Rh2Zn3Ga2 in C2/m | ML-r²SCAN | formation energy -0.41 eV per atom
a-Sn0.3Se0.3Sb0.22Ga0.18 | ML-r2SCAN+rVV10 (remark: a learned potential made the glass) | elastic modulus (E) 38.1 GPa
CaIr3 in R-3m, Ca diffusing interstitially, path: the easiest | ML-r2SCAN on a learned potential's paths | E_mig 0.74 eV
Sb2As4O15 in P21 | ML-r²SCAN | optical dielectric constant 3.06
CrSi/SiGe(001) | ML-r²SCAN | specific interfacial energy 1.73 J/m²
NpRu6Ga5 in Cmmm | ML-r²SCAN | predicted band-gap energy 0.00 eV
Ca6SnPbO6 in P1 | ML-r²SCAN | r2SCAN-BTE orientationally averaged lattice thermal conductivity at 300 K in the isotopically pure limit 2.59 W/(m·K)
single-layer Bi2Se3 on an IrO2(110) electrode | ML-r2SCAN+rVV10 with HSE06 band edges (remark: this method failed a lab check) | electron injection barrier -0.23 eV
amorphous Si70Ge20Zr10 oxynitride with 22% N | ML-r2SCAN+rVV10 (remark: a learned potential made the glass) | dens. 3.05 g/cm³
AlTiS in P4/nmm, (001) surface | ML-r2SCAN+rVV10 | WF 4.57 eV
Y3Ge7 in Cmmm, (021) surface plane | ML-r²SCAN | surface energy per unit area 0.79 J/m²
MnNb2Cu in P4/nmm | ML-r²SCAN | ρ(300 K) 34.7 μΩ·cm
Rb2Al2O(BO3)2 in P-31c | ML-r²SCAN | formation energy -2.80 eV per atom
Cu2MgGeTe4 in I-42m, Ni on the Mg site (NiMg) | ML-r2SCAN with HSE06 band edges (remark: further charges may be stable) | (0/-) defect level above the top of the valence band 0.56 eV
interface between a-Ta0.6Ge0.4Te2.3 and 4H-SiC | ML-r2SCAN with hybrid band edges (remark: a learned potential made the glass; this method failed a lab check) | electron injection barrier 0.44 eV
Cd2Si3Se7S in P1, (22-1) surface plane, from the bulk band edges | ML-HSE06 | ionization energy 6.91 eV
RbRa2IO6 in R-3 | ML-r2SCAN and HSE06 | optical dielectric constant 3.20
LaBiV2O6 in Pmc21 | ML-r2SCAN+U and HSE06 | optical dielectric constant 5.97
Ti3Si in I-4, (130) surface plane | ML-r²SCAN | WF 3.81 eV
GdCrSO6 in P-31c, (10-12) surface, from the bulk band edges | ML-HSE06 | ionization energy 7.67 eV
Mg2TeS in R3m | ML-r2SCAN+rVV10 (remark: without LO-TO splitting) | highest-frequency Γ mode without LO–TO splitting 342 cm⁻¹
amorphous silicon aluminum boron oxynitride (Si0.58Al0.26B0.16O1.302N0.325) | ML-r2SCAN+rVV10 (remark: a learned potential made the glass) | dens. 2.48 g/cm³
Li3InBi2I4Br8 in P4/mmm, (101) surface plane | ML-r²SCAN | surface energy per unit area 0.08 J/m²
La0.5Y0.5Al0.25In0.75O3/K0.5Ag0.5Ta0.75Nb0.25O3 on KTaO3(001) | an ML model of a dielectric-dependent hybrid+SOC (remark: this method failed a lab check) | Ec(K0.5Ag0.5Ta0.75Nb0.25O3) - Ec(La0.5Y0.5Al0.25In0.75O3) -1.85 eV